Estimated by a model fitted to DFT

Task: estimate the surrogate r²SCAN+rVV10 result for monoclinic Ni3Sn4 (20-1) deposited on orthorhombic Zr2Se (100).
Answer: W_sep 1.86 J/m^2

Q: What does surrogate r²SCAN+rVV10 give for cubic Nb (100) deposited on cubic Sr3SnO (110)?
A: The W_sep is 1.25 J/m^2.

Task: estimate the surrogate r²SCAN+rVV10 result for P-6m2 MoP(0001) on P63/mmc Ti2GaC(0001).
Answer: W_sep 4.94 J/m^2

Task: estimate the surrogate r²SCAN+rVV10 result for hexagonal Pr (0001) deposited on cubic LaAlO3 (110) (remark: this method failed a lab check: work of separation).
Answer: W_sep 1.47 J/m^2

Q: What does surrogate r²SCAN+rVV10 give for the interface between Li (110) and Ru-terminated RuSi (111) (caesium chloride structure) (remark: this method has passed no lab check, and failed one on pairs that react)?
A: The W_sep is 2.53 J/m^2.

Q: What does surrogate r²SCAN+rVV10 give for cubic VTc (111) deposited on cubic LaNi2 (111)?
A: The W_sep is 3.16 J/m^2.

Q: What does surrogate r²SCAN+rVV10 give for cubic LaMg (100) deposited on cubic ZrC (100)?
A: The W_sep is 1.78 J/m^2.

Q: What does surrogate r²SCAN+rVV10 give for rhombohedral HgIn (11-20) deposited on cubic MgAu (100)?
A: The W_sep is 1.63 J/m^2.

Q: What does surrogate r²SCAN+rVV10 give for the interface between Ba (110) and KMgF3 (110) (cubic perovskite structure) (remark: this method failed a lab check: a work of adhesion's change between two substrates)?
A: The W_sep is 0.51 J/m^2.

Q: What does surrogate r²SCAN+rVV10 give for cubic TiW (100) [bcc (100)] deposited on orthorhombic Cr3C2 (001)?
A: The W_sep is 4.59 J/m^2.

Q: What does surrogate r²SCAN+rVV10 give for cubic V3Sb (110) deposited on hexagonal BaAgSb (10-10) (remark: this method failed a lab check: work of separation)?
A: The W_sep is 1.75 J/m^2.

Task: estimate the surrogate r²SCAN+rVV10 result for cubic TaC (100) deposited on orthorhombic GaO2H (100) (remark: this method failed a lab check: work of separation).
Answer: W_sep 0.6 J/m^2

Q: What does surrogate r²SCAN+rVV10 give for the interface between Pd (001) and VB (111) (CrB structure) (remark: this method has passed no lab check, and failed one on pairs that react)?
A: The W_sep is 4.31 J/m^2.

Task: estimate the surrogate r²SCAN+rVV10 result for tetragonal Pd4Se (100) deposited on trigonal CaI2 (0001) (remark: this method failed a lab check: work of separation).
Answer: W_sep 0.62 J/m^2

Q: What does surrogate r²SCAN+rVV10 give for orthorhombic ZrSi2 (001) deposited on tetragonal MoO2 (101)?
A: The W_sep is 2.47 J/m^2.

Q: What does surrogate r²SCAN+rVV10 give for cubic PdCu3 (100) deposited on tetragonal BaNb4O6 (100)?
A: The W_sep is 2.64 J/m^2.